These calculated values have been blurred a little, so none is exact.

The approximate DFT (r2SCAN) data give the Eb(sol–vac) (attraction positive) for Mo-vacancy-assisted migration of Mo-site Al in Mo (Im-3m, bcc) as 0.17 eV.
For Hf diffusing interstitially in AlN (P6_3mc, wurtzite, 2+ charge state), the migration barrier within the (0 0 1) plane expected from approximate DFT (r2SCAN) is about 2.60 eV.
Method: approximate hybrid DFT (HSE06); property: energy of an interstitial at the interface relative to the main interface site; structure: Br in an interfacial interstitial site of the GaAs/Ge(001) heterostructure (1.55×10¹⁴ cm⁻²) (remark: another sort of site lies lower); value: about 0.01 eV.
Next is vanadium diffusing interstitially in Si3N4 (P6_3/m, β-phase, 2+ charge state, unpaired electrons: 3), where approximate hybrid DFT (HSE06) puts the ΔEm ([0 0 1] direction) at about 0.72 eV.
Here the segregation energy relative to bulk germanium for Na in an interfacial interstitial site of the Si0.5Ge0.5/Ge(001) heterostructure (1.55×10¹⁴ cm⁻²) (remark: the alloy is an ordered stand-in) is given by approximate DFT (r2SCAN) as about -0.04 eV.
